Crystal  Symmetry  Case  Functional  Remark  Result
monolayer MoTe2 on CoSi2(110)  -  -  ML-r2SCAN+rVV10  -  unrelaxed work of separation 0.82 J/m²
Ti4GeC3  P63/mmc  -  ML-r2SCAN, quasi-harmonic to first order  -  mean linear thermal expansion at 300 K by r2SCAN 6.9 10⁻⁶/K
Ba2Nb3O10Rb  No. 123  -  ML-r2SCAN meta-GGA  -  hole mass 2.85 m_e
C16H11ClO2  No. 2  -  ML-r2SCAN+rVV10  -  formation energy -0.11 eV per atom
Hf2N2Se  P63/mmc  C on N's site  ML-r2SCAN with HSE06 band edges  further charges may be stable  transition level above valence band (0/-1) 0.24 eV
Ba3C10N10O10Ra2  No. 2  -  ML-HSE06 hybrid DFT  -  electronic permittivity 2.96
Fe5Al4  I4/mmm  (103) surface  ML-r2SCAN meta-GGA  -  work function 4.27 eV
(1 0 1)-oriented Fe3In18PdSr10Zr2 surface  No. 99  -  ML-r2SCAN meta-GGA  -  surface energy 0.73 J/m²
AcCr2S4Se2  No. 58  -  ML-r2SCAN meta-GGA  -  plasma frequency 1.35 eV
YGa2 on CdTe(110)  -  -  ML-r2SCAN meta-GGA  -  interface energy 0.19 J/m²
K3Se3Tl  No. 12  -  ML-r2SCAN+rVV10  -  hole mass 2.85 m_e
Ru(0001)/TiO2(101) (rutile type) interface  -  -  ML-r2SCAN+rVV10 with HSE06 band edges  -  electron barrier 0.75 eV
S2Se4SnW2  No. 6  -  ML-r2SCAN+rVV10  -  estimated band gap 0.27 eV
dysprosium oxysulfide  No. 58  O and S on each other's sites, charge: 0  ML-r2SCAN meta-GGA  -  energy to exchange two nearby atoms 4.00 eV
Ti(0001)/SiO2(0001) (quartz type) interface  -  -  ML-r2SCAN+rVV10 with HSE06 band edges  -  electron barrier 2.12 eV
(01-18)-oriented As4Hf6In surface  No. 166  -  ML-DFT (PBEsol)  -  work function 3.88 eV
yttrium phosphate  No. 12  -  ML-r2SCAN0  -  electronic permittivity 2.71
fcc rhodium  -  dilute Ni solute  ML-r2SCAN meta-GGA  -  heat of solution from its element 0.16 eV
Th5Mn2Ge4C2N  P4/nmm  -  ML-r2SCAN meta-GGA  -  formation energy -0.85 eV per atom
GaO4Zr  No. 12  -  ML-r2SCAN meta-GGA  -  hole mass 3.6 m_e
rhombohedral KErS2(0001) grown on tetragonal BaHI(001)  -  -  ML-r2SCAN+rVV10 with HSE06 band edges  4f levels left out  valence offset (film less substrate) 3.21 eV
amorphous silicon tantalum yttrium oxynitride (Ta/(Si+Ta+Y) = 0.18, Y/(Si+Ta+Y) = 0.16, N/(N+O) = 0.23)  -  -  ML-HSE06 hybrid DFT  a learned potential made the glass  estimated gap with tail states 3.93 eV
AlCuHg2Se4  No. 82  Co-for-Al substitution (CoAl)  ML-HSE06 hybrid DFT  further charges may be stable  transition level above valence band (+1/0) 0.01 eV
Sr3ZnRuO6  R-3c  -  ML-r2SCAN+U  without LO-TO splitting  highest zone-center phonon 642 cm⁻¹
amorphous aluminum silicon scandium oxynitride (Si/(Al+Si+Sc) = 0.44, Sc/(Al+Si+Sc) = 0.06, N/(N+O) = 0.26)  -  -  ML-r2SCAN meta-GGA  a learned potential made the glass  formation energy -2.51 eV/atom
(1 0 0)-oriented AsPd4Si2 surface  No. 136  -  ML-r2SCAN meta-GGA  -  work function 4.85 eV
GaAs/Al0.9375Ga0.0625P heterojunction, strained to GaAs (110)  -  -  ML-HSE06 + spin-orbit coupling  this method failed a lab check  hole barrier from the first layer into the second 0.90 eV
Ga3Al3O8  P-1  (011) surface, from the bulk band edges  ML-HSE06 hybrid DFT  -  ionization energy 7.06 eV
AsSbU  No. 129  -  ML-r2SCAN meta-GGA  -  bulk modulus 76 GPa
NaLiAl2O4  P-1  (11-1) surface  ML-r2SCAN meta-GGA  -  surface energy 1.14 J/m²
MoSe2 monolayer on a Mg(10-10) electrode  -  -  ML-r2SCAN+rVV10 with HSE06 band edges  this method failed a lab check  electron barrier 0.50 eV
AsCa8Pd3Se3  No. 166  -  ML-r2SCAN+rVV10  -  bulk modulus 43.4 GPa